Calculated results with some random noise added

* m-ZrO2, complex of strontium replacing a zirconium atom and a F_i interstitial: approximate HSE06 (remark: Sr_Zr–F_i(-1) can rearrange into a lower defect; the host may rearrange around Sr_Zr–F_i(-1); Sr_Zr–F_i can rearrange into a lower defect) location of ε(-1/-3) above the valence band edge 2.26 eV
* InGaZnO4 (space group P2/m), complex of substitutional Si on the Ga sublattice and interstitial O, an ordered alloy: approximate HSE06 +2/+1 charge-state transition energy above the VBM 0.48 eV
* α-Al2O3, Ti on the Al sublattice directly beside Si occupying one Al site: approximate HSE06 ε(-1/-2) − E_V 7.36 eV
* zinc-blende GaP, 1NN complex of a single S atom replacing P with a single Mg atom replacing Ga: approximate HSE06 Fermi-level-dependent binding energy at the valence band's top 0.82 eV
* m-HfO2, Ba at a Hf site next to substitutional Mg on the Hf sublattice: approximate HSE06 Fermi-level-dependent binding energy at mid-gap -0.2 eV
* hafnon, HfSiO4, N atom occupying an O site: approximate HSE06 (remark: N_O(+5) may not be converged; the host may rearrange around N_O(+5)) +5/+2 level relative to the VBM 0.72 eV
* zinc-blende InP, N on P's site next to a vacancy of P: approximate HSE06 binding energy for N_P(0) + v_P(+1) → N_P–v_P(+1) 0.31 eV
* β-Ga2O3, complex of the Mg-on-Ga substitution and Zn at a site normally held by Ga at nearest-neighbour separation: approximate HSE06 (remark: the host may rearrange around Mg_Ga–Zn_Ga(+1)) transition level above valence band (+1/0) 0.99 eV
* YF3 (space group Pnma), interstitial Ta atoms [+5], orthorhombic: approximate r2SCAN (remark: The lowest form's or the saddle's largest moves, in the smaller cell and then in HSE06, add up to over 0.8 Å, so HSE06's value is less sure) kinetic barrier to long-range diffusion (along [0 1 0]) 2.15 eV
* diamond, complex of substitutional As on the C sublattice and substitutional Sn on the C sublattice: approximate HSE06 (remark: As_C–Sn_C(+1) may not be converged) equilibrium binding energy at mid-gap -2.8 eV
* zinc-blende GaAs (space group F-43m), Cu on the Ga sublattice with the Zn-on-Ga substitution as its nearest neighbour: approximate HSE06 stabilization energy of the pair in Cu_Ga(-1) + Zn_Ga(-1) → Cu_Ga–Zn_Ga(-2) -0.15 eV
* wurtzite GaN, Sn replacing a Ga atom paired with a N_i interstitial: approximate HSE06 binding energy of the complex formed via Sn_Ga(+1) + N_i(0) → Sn_Ga–N_i(+1) 0.02 eV
* TiN (space group Fm-3m), Mo migration by the vacancy mechanism, rock-salt, on Ti's site, paired with a vacancy of Ti: approximate r2SCAN (remark: The test that the top is a first-order saddle didn't settle) energy barrier for diffusion (excluding formation) (in all three dimensions) 4.73 eV
* tetragonal SrTiO3 (space group I4/mcm), complex of aluminum at a titanium site and magnesium substituting for titanium: approximate HSE06 (remark: sensitive to the host's soft mode; the perfect host can distort, which the reference lacks; the host may rearrange around Al_Ti–Mg_Ti(0); the host may rearrange around Mg_Ti(0)) binding energy (positive if they attract) (between neutral defects) 0.32 eV
* quartz-type GeO2, 1NN complex of F at a site normally held by O with the Al_Ge substitutional defect: approximate HSE06 (remark: Al_Ge–F_O(-2) is lower with its parts further apart) fixed-charge binding energy for Al_Ge(-1) + F_O(-1) → Al_Ge–F_O(-2) -0.71 eV
* 4H-SiC, extra, interstitial C atom paired with a F interstitial: approximate HSE06 association energy for C_i(-2) + F_i(-1) → C_i–F_i(-3) 0.24 eV
* ZnO (space group P63mc), Cu migration by the interstitial mechanism, wurtzite, charge +1: approximate r2SCAN energy barrier for diffusion (excluding formation) (within the (0 0 1) plane) 0.66 eV
* c-Si, Ga_Si substitutional defect adjacent to a single Zn atom replacing Si: approximate HSE06 complex binding energy, Ga_Si(-1) + Zn_Si(0) → Ga_Si–Zn_Si(-1) 0.98 eV
* wurtzite AlN (space group P63mc), N interstitial beside a Ga_Al substitution: approximate HSE06 binding energy (positive if they attract) (Ga_Al(0) + N_i(-1) → Ga_Al–N_i(-1)) 0.03 eV
* HfZrO4 (space group Pc), gallium in place of one hafnium atom next to an Y_Zr substitution, an ordered alloy: approximate HSE06 (remark: the host may rearrange around Ga_Hf–Y_Zr(+2); the host may rearrange around Ga_Hf–Y_Zr(+1)) +2/+1 thermodynamic level (from VBM) -0.07 eV
* alpha-quartz SiO2, interstitial F beside an Al atom occupying a Si site: approximate HSE06 (remark: Al_Si–F_i(0) can rearrange into a lower defect; Al_Si–F_i can rearrange into a lower defect; F_i can rearrange into a lower defect) fixed-charge binding energy for Al_Si(0) + F_i(0) → Al_Si–F_i(0) 1.2 eV
* hexagonal La2O3 (space group P-3m1), vacancy of O next to a vacancy of O: approximate HSE06 (remark: a level of v_O(-1) may be missing) association energy for v_O(-1) + v_O(0) → v_O–v_O(-1) -0.45 eV
* ZnTe, mobile interstitial As [-1], zinc-blende: approximate HSE06 kinetic barrier to long-range diffusion (in all three dimensions) 0.51 eV
* SnO2, Zr_int, q = +4, rutile: approximate r2SCAN hopping barrier for long-range diffusion (along [0 0 1]) 1.23 eV